Surrogate-model predictions

* zinc-blende BAs, Sr_B substitutional defect adjacent to the Ti_B substitutional defect: ML-estimated HSE06 binding energy (positive if they attract) (Sr_B(-1) + Ti_B(0) → Sr_B–Ti_B(-1)) 0.19 eV
* zinc-blende InP, H at an interstitial site next to a single Ni atom replacing In: surrogate HSE06 energy lowering upon pairing, Ni_In(-1) + H_i(+1) → Ni_In–H_i(0) 1.02 eV
* diamond cubic Si (space group Fd-3m), complex formed by a substitutional B dopant and interstitial vanadium: ML-predicted HSE binding energy (positive if they attract) (B_Si(-1) + vanadium_i(+1) → B_Si–vanadium_i(0)) 0.56 eV
* 3C-SiC, Ga in place of one C atom beside a B_Si substitution: surrogate HSE06 binding energy (positive if they attract) (Fermi level at the valence band's top) 2.45 eV
* β-Ga2O3, Se on O's site next to interstitial Mn: ML-HSE06 binding energy (positive if they attract) (between neutral defects) 0.08 eV
* diamond, Mg on the C sublattice directly beside interstitial Cu: ML-predicted HSE06 neutral-state association energy 4.75 eV
* diamond-cubic Ge (space group Fd-3m), single As atom replacing Ge next to Li at an interstitial site: ML-estimated HSE06 energy lowering upon pairing, As_Ge(+1) + Li_i(+1) → As_Ge–Li_i(+2) -0.33 eV
* α-Al2O3 (space group R-3c), Sb on Al's site next to Ta on Al's site: ML-HSE06 binding energy (positive if they attract) (between neutral defects) 1.2 eV
* monoclinic ZrO2, nearest-neighbour configuration of the Li_Zr substitutional defect and one Nb atom in place of a host Zr atom: surrogate HSE06 binding energy (positive if they attract) (Fermi level at mid-gap) 0.85 eV
* fluorite CaF2, Si on Ca's site next to Y on Ca's site: ML-predicted HSE06 binding energy (positive if they attract) (Si_Ca(-2) + Y_Ca(+1) → Si_Ca–Y_Ca(-1)) 1.35 eV
* wurtzite AlN (space group P63mc), Si atom occupying an Al site paired with Te in place of one N atom: surrogate HSE06 binding energy with pair and constituents neutral 1.97 eV
* bixbyite In2O3 (space group Ia-3), Ta on the In site next to an O_i interstitial: ML-predicted HSE06 binding energy (positive if they attract) (Ta_In(+2) + O_i(-2) → Ta_In–O_i(0)) 2.27 eV
* hexagonal La2O3, Ba on La's site next to S on O's site: ML-predicted HSE06 binding energy of the +3 complex 1.05 eV
* β-Si3N4, vacancy of N next to a vacancy of N: estimated HSE06 binding energy evaluated at the valence band's top -2.07 eV
* zinc-blende AlAs, nearest-neighbour pair of O substituting for As and B at a site normally held by Al: ML-estimated HSE06 pair binding energy (B_Al(0) + O_As(0) → B_Al–O_As(0)) 0.37 eV
* cuprite Cu2O, S-on-O substitution paired with Sc on the Cu sublattice at nearest-neighbour distance: ML-estimated HSE06 pair binding energy (S_O(0) + Sc_Cu(+2) → S_O–Sc_Cu(+2)) -0.07 eV
* zinc-blende GaSb (space group F-43m), Ta atom occupying a Ga site beside Be on the Ga site: ML-predicted HSE06 complex binding energy, Be_Ga(-1) + Ta_Ga(0) → Be_Ga–Ta_Ga(-1) 0.03 eV
* hexagonal GaN, Cd_Ga-Mo_Ga pair: ML-HSE06 reaction energy gain for Cd_Ga(-1) + Mo_Ga(+1) → Cd_Ga–Mo_Ga(0) 0.63 eV
* zinc-blende CdTe, As on Te's site next to O on Te's site: ML-HSE06 binding energy (positive if they attract) (Fermi level at mid-gap) 0.1 eV
* HfZrO4 (space group Pc), complex of the Mg-on-Hf substitution and an extra Cu atom between lattice sites at nearest-neighbour separation, an ordered alloy: ML-predicted HSE06 binding energy for Mg_Hf(-2) + Cu_i(+1) → Mg_Hf–Cu_i(-1) 0.92 eV
* zinc-blende GaAs, Al_Ga-Si_Ga pair: ML-estimated HSE06 binding energy of the complex formed via Al_Ga(0) + Si_Ga(+1) → Al_Ga–Si_Ga(+1) -0.02 eV
* InGaZnO4 (space group P2/m), nearest-neighbor pair of a Si_In substitution and a P atom occupying a Zn site, an ordered alloy: ML-estimated HSE06 complex binding energy, P_Zn(+1) + Si_In(+1) → P_Zn–Si_In(+2) 0.02 eV
* ceria (CeO2), Na occupying one Ce site with an extra N atom between lattice sites as its nearest neighbour: estimated HSE06 reaction energy gain for Na_Ce(-3) + N_i(+1) → Na_Ce–N_i(-2) 1.32 eV
* monoclinic HfO2, Se occupying one O site next to Mo occupying one Hf site: ML-estimated HSE06 charge-neutral pair binding energy 0.6 eV
* zinc-blende GaP (space group F-43m), P vacancy beside substitutional Sr on the Ga sublattice: estimated HSE06 binding energy (positive if they attract) (Sr_Ga(-1) + v_P(+3) → Sr_Ga–v_P(+2)) 2.42 eV
* bulk 2H-WSe2, Ga on W's site next to Te on Se's site: surrogate HSE06 binding energy for all-neutral constituents 0.25 eV
* zinc-blende ZnTe, nearest-neighbour configuration of Si on the Zn sublattice and a single N interstitial: estimated HSE06 binding energy at E_F = the valence band's top 0.73 eV
* α-quartz SiO2, Sr on Si's site next to Zn on Si's site: ML-predicted HSE06 binding energy (positive if they attract) (Sr_Si(0) + Zn_Si(-1) → Sr_Si–Zn_Si(-1)) 2.08 eV
* wurtzite ZnO, Fe_Zn-Mg_Zn complex: estimated HSE06 E_B (neutral) 0.02 eV
* bulk hexagonal BN, B vacancy next to Mn substituting for B: estimated HSE06 charge-conserving binding energy for Mn_B(+1) + v_B(0) → Mn_B–v_B(+1) 3.22 eV
* hexagonal GeO2, C on O's site next to Lu on Ge's site: ML-predicted HSE06 binding energy for C_O(0) + Lu_Ge(-1) → C_O–Lu_Ge(-1) -0.32 eV
* Si2N2O (space group Cmc21), nearest-neighbour pair of Sb occupying one Si site and a vacant N site: ML-HSE06 charge-conserving binding energy for Sb_Si(+1) + v_N(0) → Sb_Si–v_N(+1) 2.2 eV